Read every value below as a machine-learned estimate of what the stated method would give, not as a calculation or measurement. Some random noise has been added.

Using surrogate r2SCAN, we find that the bulk-to-interface segregation energy for the NiGe (MnP type)/SiGe(110) interface with an interstitial Fe atom (remark: an idealized interface) is -2.5 eV.
Modelling P substituting for Si at the plane of contact between Zn and Si(001) (remark: an idealized interface) with surrogate r2SCAN, one finds that the dopant segregation energy (positive if the dopant prefers the semiconductor interior to every interface site) is -0.74 eV.
Here the best-site segregation energy for a single Ru interstitial placed at the Lu (hcp)-on-SiGe(001) interface (remark: an idealized interface) is given by surrogate r2SCAN as -1.69 eV.
For a system consisting of a single Bi atom replacing Si at the interface that SiGe(001) forms with Sc (remark: an idealized interface), the surrogate r2SCAN interfacial segregation energy (energy at the preferred interface site, taking the semiconductor interior as zero) is -0.9 eV.
With exchange and correlation described by surrogate r2SCAN, the bulk-to-interface transfer energy (dopant energy at the best interface site minus that in the semiconductor) for Ta at an interstitial site at an interface site in the Be/SiGe(001) stack (remark: an idealized interface) is -2.74 eV.
Evaluating the dopant segregation energy for an interstitial Au atom at the plane of contact between Sr and Si(111) (remark: an idealized interface) with surrogate r2SCAN gives about -4.2 eV.
We consider the Cl_i defect at the boundary between Si(001) and a film of amorphous TiO2 (remark: an idealized interface; a learned potential made the glass), for which the surrogate r2SCAN interface segregation energy (lowest-energy interface site minus semiconductor bulk site) is about -4.4 eV.
In surrogate r2SCAN, the segregation energy per dopant atom associated with the Sn_Si substitutional defect placed at the TaRu-on-SiGe(001) interface (remark: an idealized interface) is -1.03 eV.
In surrogate r2SCAN, the segregation energy (dopant energy at the best interface site minus that inside the semiconductor) associated with substitutional Se in the interfacial region of Ga/Ge(001) (remark: an idealized interface) is -2.5 eV.
In the case of an interstitial Co atom sitting between the NbB film and the Si(001) surface (remark: an idealized interface), the segregation energy from surrogate r2SCAN is -2.6 eV.
